Predictions of a model fitted to DFT.

Within ML-HSE06, a (110)-oriented Ag$_{2}$GeSeTe$_{2}$ surface (Cmc2$_{1}$, No. 36) (from the bulk band edges) is found to have an ionization potential of 5.41 eV.
Within ML-HSE06, a (10$\bar{1}$2)-oriented Al$_{5}$O$_{9}$Ru surface (P321, No. 150) (from the bulk band edges) is found to have an ionization potential of 6.65 eV.
Within ML-HSE06, a (001)-oriented ordered SnSe$_{0.75}$S$_{0.25}$ surface (P$\bar{1}$, No. 2) (from the bulk band edges) is found to have an ionization potential of 4.76 eV.
a (112)-oriented Cu$_{2}$NiO$_{12}$PdV$_{2}$ surface (Imma, No. 74) (from the bulk band edges) was studied in ML-HSE06, where its ionization potential equals 7.93 eV.